Estimates, from a fitted model

Columns: ML-estimated band gap energy [eV]; ML-estimated Debye temperature Θ_D [kelvin]; ML-estimated static permittivity
FeTe2O10P2: 2.89 392 11.2
Li4NaGaSe4 (lithium sodium gallium selenide) (P21/m, #11): 3.02 271 9.8
Ta2Rb3PTe11: 0.87 125 13.4
Na0.95K0.05I (sodium potassium iodide): 5.71 162 7.0
Cs3SbO4: 4.16 169 8.2
Ga1.98Al0.02O3 (gallium aluminum oxide) (R-3c, #167): 5.31 618 13.9
CaLi2Rb2As4S9: 2.12 221 12.4
NaCeGa4S8 (sodium cerium gallium sulfide): 2.61 279 11.0
Gd3SbO7: 4.71 438 21.9
Cs0.3K2.7Ga3Ge7S20: 3.22 250 9.2
RbSrHgF4 (rubidium strontium mercury fluoride): 3.52 212 8.9
RbNaO (rubidium sodium oxide): 3.07 264 11.0
NdBrPbO2: 3.35 209 19.5
B5CuKO9: 3.01 453 5.1
LiRb2NbSe4: 2.40 146 7.9
SnH6Hg2S: 2.83 148 15.3
Rb3KMo2O8: 4.76 226 6.7
GeSbSm0.03B0.97S4: 2.27 224 15.0
Na2ZnSnS4 (sodium zinc tin sulfide): 2.59 226 8.3
Al0.56Y0.44N (aluminum yttrium nitride): 3.93 592 17.8
Gd2V2S0.75O6.25: 1.08 430 27.6
strontium selenogallate: 2.93 223 9.7
Mg0.997Li0.003Te (magnesium lithium telluride): 3.61 198 7.3
BaMn2SnSe4 (barium manganese tin selenide): 1.44 205 21.0
Hg7.5Sb0.5As3.5F6: 1.60 154 21.1
Ta3HO8: 4.00 420 33.5
Bi0.95Sb0.05Br2: 1.96 118 20.1
Ga2SiPbS6: 2.78 243 17.8
Sc0.75In0.25AlCdO4: 4.20 487 11.8
Nd2V0.94Pr0.06FeO6: 0.47 418 23.3
CsPbBr2.49Cl0.51: 2.47 124 24.5
AgTe2Lu: 1.20 171 16.8